Estimates for ideal, clean interfaces

According to surrogate r2SCAN+rVV10, AgI(110) [F-43m] on a MgF2(110) [P4_2/mnm] substrate has a W_sep of 0.38 J m-2. At the surrogate r2SCAN+rVV10 level, SrMg(110) [Pm-3m] on a CaCl2(110) [Pnnm] substrate (remark: this method failed a lab check: work of separation) shows a W_sep of 0.44 J m-2. According to surrogate r2SCAN+rVV10, Au(100) [Fm-3m] on a ZnS(110) [F-43m] substrate (remark: this method failed a lab check: work of separation) has a W_sep of 0.91 J m-2. According to surrogate r2SCAN+rVV10, Mg4Ta2O9(0001) [P-3c1] on a Ga2O3(0001) [R-3c] substrate has a W_sep of 2.56 J m-2. According to surrogate r2SCAN+rVV10, Ta2Si(211) [I4/mcm] on a C(0001) [P6_3/mmc] substrate has a W_sep of 0.48 J m-2. According to surrogate r2SCAN+rVV10, Sr3V2O8(0001) [R-3m] on a SnO2(101) [P4_2/mnm] substrate has a W_sep of 1.15 J m-2. According to surrogate r2SCAN+rVV10, Pm-3m VRh3(100) on Pm-3n Nb3Pt(110) has a W_sep of 4.9 J m-2. At the surrogate r2SCAN+rVV10 level, P-3m1 CaMg2N2(0001) on R-3 SbI3(0001) shows a W_sep of 0.43 J m-2. According to surrogate r2SCAN+rVV10, YGe(001) [Cmcm] on a BaCO3(100) [Pnma] substrate (remark: this method failed a lab check: work of separation) has a W_sep of 0.86 J m-2. At the surrogate r2SCAN+rVV10 level, CuSe2(010) [Pnnm] on a FeRh(110) [Pm-3m] substrate shows a W_sep of 2.53 J m-2. At the surrogate r2SCAN+rVV10 level, Pd2B(010) [Pnnm] on a BaSe(100) [Fm-3m] substrate (remark: this method failed a lab check: work of separation) shows a W_sep of 1.36 J m-2. According to surrogate r2SCAN+rVV10, Co2B(101) [I4/mcm] on a HoRh(110) [Pm-3m] substrate has a W_sep of 3.71 J m-2.